Wherever a method is named below, the value is a machine-learned estimate of what it would give, not a calculation or measurement. Some random noise has been added.

Note that the ML-predicted HSE pair binding energy (neutral defects, positive means attraction) for Be on Ge's site next to Br on Si's site in zinc-blende SiGe (F-43m, an ordered alloy) is about 2.3 eV.
The table lists the ML-predicted HSE E_bind (energy released on pairing) for neutral defects for La replacing Ge neighboring Pd at an interstitial site (La_Ge–Pd_i) in zinc-blende SiGe (an ordered alloy) as 2.28 eV.
System: Mo on Ge's site next to interstitial B in diamond-cubic Ge (Fd-3m); functional: ML-predicted HSE; binding energy (neutral pair from neutral constituents, energy cost of separating the pair): about 2.5 eV.
For a complex of one vacancy and one Se and three Si on adjoining lattice sites in diamond-cubic germanium (Fd$\bar{3}$m) (remark: all defects neutral), the cumulative binding energy expected from ML-predicted HSE is 1.68 eV.
In ML-predicted HSE, the binding energy E_b (neutral pair from neutral constituents, energy cost of separating the pair) associated with Ga replacing Ge complexed with B replacing Si in zinc-blende Si₀.₅Ge₀.₅ (chemically ordered alloy) is 0.17 eV.
The ML-predicted HSE number for the binding energy (neutral pair from neutral constituents, isolated defects minus complex) of the H_{i}–Ba_{Si} complex in zinc-blende Si0.5Ge0.5 (an ordered alloy) is 2.22 eV.
Using ML-predicted HSE, we find that the E_b for neutral pair from neutral constituents (positive means attraction) for the (C_{i} + Au_{i}) complex in zinc-blende SiGe (modeled as an ordered alloy) is 1.27 eV.
The predicted binding energy (positive if they attract) (between neutral defects) for W on Ge's site next to interstitial Zr in diamond-cubic Ge (Fd-3m), using ML-predicted HSE, is 2.1 eV.
In this work, the interstitial binding energy (relative to the existing neutral cluster and a distant neutral interstitial, positive if bound) for the defect in diamond cubic silicon made by adding the Al_i defect to a dopant-vacancy complex of composition Se2V at the ML-predicted HSE level is 3.51 eV.
ML-predicted HSE predicts the binding energy (positive if they attract) (between neutral defects) for a complex of scandium incorporated on the germanium sublattice and antimony incorporated on the silicon sublattice in zinc-blende Si0.5Ge0.5 (F-43m, alloy in an ordered configuration) to be about 2.05 eV.
If you need the total binding energy (neutral cluster relative to all its separate neutral parts, positive if bound) for a vacant site bordered by two In and two P in substitutional positions in diamond-cubic Ge, ML-predicted HSE gives 4.6 eV.
Evaluating the pairing energy (positive = bound) for neutral pair from neutral constituents for a H interstitial neighboring an Al-for-Ge substitution (H_i–Al_Ge) in zinc blende Si0.5Ge0.5 (long-range-ordered alloy) with ML-predicted HSE gives 1.6 eV.
The ML-predicted HSE binding energy of the added interstitial for Nb at an interstitial site attached to a monovacancy with four N substituted in its first shell in diamond cubic Si (Fd-3m) (remark: all defects neutral) is 0.3 eV.
Using ML-predicted HSE, we find that the binding energy E_b (energy cost of separating the pair) for neutral pair from neutral constituents for the Pd-Y pair (Pd_i–Y_Si) in diamond cubic Si (No. 227) is 2.4 eV.
Going by ML-predicted HSE, the binding energy for neutral defects (energy released on pairing) for the Re_Si-Ru_Si associate in Si-I should be 0.9 eV.
